Estimated by a model fitted to DFT

According to ML-estimated r²SCAN+rVV10, Fm-3m Li3Sb(111) on Fm-3m Li2Te(111) has a separation work of 0.8 J/m^2. At the ML-estimated r²SCAN+rVV10 level, TaSb₂(10-1) grown on Cu(100) shows a separation work of 1.7 J/m^2. According to ML-estimated r²SCAN+rVV10, Ti₂AlN(0001) grown on YRh₂(111) has a separation work of 3.7 J/m^2. At the ML-estimated r²SCAN+rVV10 level, MgCu₂(111) grown on Ag₅SbS₄(110) (remark: this method failed a lab check: work of separation) shows a separation work of 1.9 J/m^2. At the ML-estimated r²SCAN+rVV10 level, an Al(111)/KCl(110) stack (remark: this method failed a lab check: a work of adhesion's change between two substrates) shows an ideal work of separation (W_sep) of 0.4 J/m^2. According to ML-estimated r²SCAN+rVV10, ZrTe₂(0001) grown on LuPd(110) has a separation work of 1.6 J/m^2. At the ML-estimated r²SCAN+rVV10 level, V₂C(010) grown on Ca₃BiN(110) (remark: this method failed a lab check: work of separation) shows a separation work of 1.6 J/m^2. According to ML-estimated r²SCAN+rVV10, P-3m1 SiTe2(10-10) on P6/mmm FeSn(20-21) has a separation work of 1.3 J/m^2. At the ML-estimated r²SCAN+rVV10 level, Pnma NiSi(011) on Pm-3m HoTl(110) shows a separation work of 2.8 J/m^2. At the ML-estimated r²SCAN+rVV10 level, MoB₂(10-14) grown on BaAgP(0001) (remark: this method failed a lab check: work of separation) shows a separation work of 1.1 J/m^2. At the ML-estimated r²SCAN+rVV10 level, Fd-3m MgCu2(110) on Fm-3m Rb2SnCl6(110) (remark: this method failed a lab check: work of separation) shows a separation work of 1.1 J/m^2. At the ML-estimated r²SCAN+rVV10 level, Pm-3m FeRh(100) on P4/mmm TaRu(101) shows a separation work of 4.1 J/m^2. According to ML-estimated r²SCAN+rVV10, BaCu₂O₂(100) grown on La₄Ti₃O₁₂(0001) has a separation work of 1.3 J/m^2. According to ML-estimated r²SCAN+rVV10, monoclinic MoO₂(010) grown on Ti₂GaN(0001) has a separation work of 4.3 J/m^2. According to ML-estimated r²SCAN+rVV10, P21/m Nb2Se3(10-1) on P63/mmc V2GaC(0001) has a separation work of 2.5 J/m^2. At the ML-estimated r²SCAN+rVV10 level, Pm-3m YMg(100) on Cmcm ZrSi(111) shows a separation work of 2.2 J/m^2.